Values estimated by a neural network for possibly hypothetical materials.

* LaV$_3$Sb$_4$ (space group Fmmm, orthorhombic): ML-r2SCAN d ln μ/d ln V of the magnetic moment μ 1.82
* TiTaIr$_2$ (space group P4/mmm, tetragonal): ML-r2SCAN d ln μ/d ln V of the magnetic moment μ 3.69
* KScCrPdF$_{12}$ (space group F$\bar{4}$3m, cubic): ML-r2SCAN d ln μ/d ln V of the magnetic moment μ 0.04
* Sr3Cu3(PO4)4 (space group C2/c): ML-r2SCAN d ln μ/d ln V of the magnetic moment μ 0.04
* Ca$_2$ZnIr$_4$Al$_3$ (space group P$\bar{4}$m2, tetragonal): ML-r2SCAN d ln μ/d ln V of the magnetic moment μ 2.44
* Li$_2$MnRh$_2$O$_5$ (space group P3m1, trigonal): ML-r2SCAN+U d ln μ/d ln V of the magnetic moment μ 0.22
* BaCr$_2$VO$_6$ (space group C2/m, monoclinic): ML-r2SCAN+U d ln μ/d ln V of the magnetic moment μ 0.20
* Ag3RuF8 (space group C2): ML-r2SCAN d ln μ/d ln V of the magnetic moment μ -0.02
* Hf$_2$FeAl$_2$ (space group C2/m, monoclinic): ML-r2SCAN d ln μ/d ln V of the magnetic moment μ 2.17
* CaTaVGaN$_3$ (space group Pmm2, orthorhombic): ML-r2SCAN d ln μ/d ln V of the magnetic moment μ 2.80
* ScZr$_4$Co$_5$ (space group P4/mmm, tetragonal): ML-r2SCAN d ln μ/d ln V of the magnetic moment μ 1.62
* Mn$_3$Nb$_3$Fe$_{18}$Au$_3$C$_2$ (space group P$\bar{6}$2m, hexagonal): ML-r2SCAN d ln μ/d ln V of the magnetic moment μ 0.77
* La$_4$FeCo$_5$ (space group R$\bar{3}$m, rhombohedral): ML-r2SCAN d ln μ/d ln V of the magnetic moment μ 0.81
* Ta$_2$Co$_3$Pd$_3$ (space group Pmmm, orthorhombic): ML-r2SCAN d ln μ/d ln V of the magnetic moment μ 2.65
* NiFeSb (space group P-62m): ML-r2SCAN d ln μ/d ln V of the magnetic moment μ 0.79
* Sr$_3$MnB$_7$ (space group Cmcm, orthorhombic): ML-r2SCAN d ln μ/d ln V of the magnetic moment μ 1.15
* Co2Mo2Mn (space group I4/mmm): ML-r2SCAN d ln μ/d ln V of the magnetic moment μ 1.37
* La$_2$Y$_3$MgCrS$_{12}$ (space group P$\bar{1}$, triclinic): ML-r2SCAN d ln μ/d ln V of the magnetic moment μ 0.31
* Ti$_8$CoAu$_3$ (space group P4/mmm, tetragonal): ML-r2SCAN d ln μ/d ln V of the magnetic moment μ 2.03
* TiGaFe$_{24}$Cu$_7$N$_7$ (space group P$\bar{3}$m1, trigonal): ML-r2SCAN d ln μ/d ln V of the magnetic moment μ 0.73
* Er5Co3Si2BiAs2 (space group C2/m): ML-r2SCAN (remark: 4f moments left out) d ln μ/d ln V of the magnetic moment μ 3.05
* Mn$_4$Al$_2$GeSi (space group P$\bar{4}$m2, tetragonal): ML-r2SCAN d ln μ/d ln V of the magnetic moment μ 1.25
* CrNi9Al2 (space group P4/mmm): ML-r2SCAN d ln μ/d ln V of the magnetic moment μ 2.01